Estimates from a network trained on simulations for possibly hypothetical materials

[ML-r2SCAN+rVV10] AgInSe₂(103) [I4̄2d]/Si₂CN₄(100) [Aea2] interface (remark: this method failed a lab check): work of interfacial separation = 0.8 J/m^2
[ML-r2SCAN+rVV10] Pm-3m ScAl3(100) on Fm-3m SrSe(100) (remark: this method failed a lab check): work of interfacial separation = 0.8 J/m^2
[ML-r2SCAN+rVV10] Ta₂Ni(101) [I4/mcm]/CaSnO₃(011̄2) [R3̄] interface, coincidence cell 2 (remark: this method failed a lab check): work of interfacial separation = 3.1 J/m^2
[ML-r2SCAN+rVV10] BiO₂(111) [C2/c]/Cu₂ZnSnS₄(001) [I4̄] interface (remark: this method failed a lab check): work of interfacial separation = 1.3 J/m^2
[ML-r2SCAN+rVV10] Ni₂Ge(100) [Pnma]/Sr₃As₄(010) [Fdd2] interface (remark: this method failed a lab check): work of interfacial separation = 1.7 J/m^2
[ML-r2SCAN+rVV10] I4/mmm TaNi2(001) on Pa-3 RuSe2(100) (remark: this method failed a lab check): work of interfacial separation = 2.7 J/m^2
[ML-r2SCAN+rVV10] Bi₂Ir₂O₇(100) [Fd3̄m]/ScAlO₃(100) [Pnma] interface (remark: this method failed a lab check): work of interfacial separation = 1.4 J/m^2
[ML-r2SCAN+rVV10] In(110) [I4/mmm]/CoSi₂(111) [Fm3̄m] interface (remark: this method failed a lab check): work of interfacial separation = 1.7 J/m^2
[ML-r2SCAN+rVV10] Pt(111) [Fm3̄m]/BaBr₂(001) [Pnma] interface (remark: this method failed a lab check): work of interfacial separation = 0.8 J/m^2
[ML-r2SCAN+rVV10] Ta₄AlC₃(0001) [P6₃/mmc]/ZnGa₂S₄(100) [I4̄] interface (remark: this method failed a lab check): work of interfacial separation = 2.3 J/m^2
[ML-r2SCAN+rVV10] SrPd₂(111) [Fd3̄m]/Pd(111) [Fm3̄m] interface (remark: this method failed a lab check): work of interfacial separation = 2.8 J/m^2
[ML-r2SCAN+rVV10] F-43m CdSe(110) on Pnma Ca3AsN(110) (remark: this method failed a lab check): work of interfacial separation = 1.1 J/m^2